chromium diphosphide/silicon (110) interface by ML-r2SCAN with HSE06 band edges (remark: this method failed a lab check) -> n-type SBH 0.4 eV
orthorhombic RbHfF5 (space group Cmce), Nb substitutional on Hf (Nb_Hf) by ML-r2SCAN with HSE06 band edges (remark: further charges may be stable) -> (1+/0) charge transition level above the VBM 5.2 eV
trigonal GaAlTe2(01-12) slab (space group P-3c1) by ML-r2SCAN meta-GGA -> ionisation energy 5.2 eV
Tb2VO4(PO4) (space group I-4m2) by ML-r2SCAN meta-GGA (remark: without LO-TO splitting) -> top zone-centre optical mode 1042 cm-1
P4SN6 (space group Pnnm), S vacancy by ML-HSE06 hybrid DFT (remark: further charges may be stable) -> (0/1-) charge transition level above the VBM 3.5 eV
ScRe2/InAlAs2 (001) interface by ML-r2SCAN with HSE06 band edges (remark: this method failed a lab check) -> n-type SBH 0.4 eV
cubic MnCoCuZn(110) slab (space group F-43m) by ML-r2SCAN meta-GGA -> vacuum work function 4.6 eV
BaSrGa2Se5 (space group Pca21), Ba on Ga's site by ML-HSE06 hybrid DFT (remark: further charges may be stable) -> (1+/0) charge transition level above the VBM 0.7 eV
LaScO3/KTaO3 on NdGaO3(001) by an ML model of a dielectric-dependent hybrid with spin–orbit coupling (remark: this method failed a lab check) -> conduction-band offset (KTaO3 minus LaScO3) -2.7 eV
iron (110)/zirconia (100) (polar orthorhombic hafnia structure) interface by ML-r2SCAN+rVV10 with HSE06 band edges -> n-type SBH 1.4 eV
a-SiO2/(Yb,Pm)O_x/a-HfO2 (Yb:Pm = 50:50 in the interlayer) by ML-r2SCAN meta-GGA (remark: a learned potential made the glass; this method failed a lab check; the HfO2 is largely crystalline) -> V_t shift -0.42 V
rhombohedral ScBi2Ru2RhO12 (space group R-3m) by ML-r2SCAN+rVV10 -> formation enthalpy -1.5 eV per atom
SrIr2Ge2 (space group P4/nmm) by ML-HSE06 hybrid DFT -> predicted electronic band gap 0.0 eV
hexagonal NiSi(10-11) slab (space group P6_3/mmc) by an ML model of the study of adsorption in HSE06+D4 (starting from r2SCAN's structures) -> E_ads(O) from HSE06+D4 -0.5 eV
monoclinic Ge3Te4S2 (space group C2/c) by ML-HSE06 hybrid DFT -> predicted electronic band gap 1.2 eV
NaTaO3/BaSnO3 on Ba0.5Sr0.5TiO3(001) by an ML model of a dielectric-dependent hybrid with spin–orbit coupling (remark: this method failed a lab check) -> valence-band offset (NaTaO3 minus BaSnO3) 0.3 eV
Sn0.03125Ge0.96875/Ge0.75Si0.25, (110) orientation, at the in-plane lattice constant of Si by ML-HSE06 with spin–orbit coupling (remark: this method failed a lab check) -> valence-band offset (Ge0.96875Sn0.03125 minus Si0.25Ge0.75) 0.4 eV
1L MoSSe (S side down)/iridium ditelluride by ML-r2SCAN+rVV10 with HSE06 band edges (remark: this method failed a lab check) -> n-type SBH 0.6 eV
monoclinic Ho2PdAu2 (space group C2/m) by ML-r2SCAN meta-GGA -> bulk elastic modulus 103 GPa
amorphous Mg–Al–Te–O (16.9 at.% Mg, 14 at.% Al, 10.3 at.% Te and 58.7 at.% O) by an ML model of a learned potential -> density ρ 3.7 g/cc
Cu host with Ge solute at T = 900 K by ML-r2SCAN meta-GGA -> segregation free energy at grain boundaries (ΔF_seg) -0.4 eV
TiCu2Al/6H-SiC (0001) interface by ML-r2SCAN with HSE06 band edges (remark: this method failed a lab check) -> n-type SBH 1.0 eV
AlSb/In0.4375Al0.5625As0.375Sb0.625 on In0.4375Ga0.5625Sb(001) by ML-HSE06 with spin–orbit coupling (remark: this method failed a lab check) -> valence-band offset (AlSb minus In0.4375Al0.5625As0.375Sb0.625) 0.0 eV
monoclinic MnNi2Bi (space group P2_1/m), neutral missing Ni atom (v_Ni), nickel-rich environment by ML-r2SCAN meta-GGA -> energy of formation 0.1 eV
orthorhombic BaLaGe3W3O18 (space group Pmma) by ML-r2SCAN+U -> modulus of rigidity 75 GPa
rhombohedral LaCuO2 (01-12) on a cubic lead sulfide (100) substrate by ML-r2SCAN+rVV10 (remark: this method failed a lab check) -> work of separation 0.7 J m-2
cubic SrPd2 (space group Fd-3m) by ML-r2SCAN, quasi-harmonic to first order -> mean linear thermal expansion coefficient at room temperature from r2SCAN 14 10⁻⁶/K
hexagonal FeCo3Ni2(10-10) slab (space group P-62m) by ML-r2SCAN meta-GGA -> E_surf 2.4 J m-2
monolayer α-In2Se3 (tetrahedral In down) on TiN(100) by ML-r2SCAN+rVV10 -> work per unit area to rigidly separate the interface 0.6 J m-2
β-AlGaO3/β-In0.25Ga1.75O3 on β-Al0.5Ga1.5O3(−201) by an ML model of a dielectric-dependent hybrid with spin–orbit coupling (remark: this method failed a lab check) -> conduction-band offset (β-In0.25Ga1.75O3 minus β-AlGaO3) -0.9 eV
trigonal Rh2Al2Bi(0001) slab (space group P-3m1) by ML-r2SCAN+rVV10 -> vacuum work function 4.2 eV
tantalum disulfide/zinc telluride (001) interface by ML-r2SCAN meta-GGA -> interface energy E_int 0.3 J m-2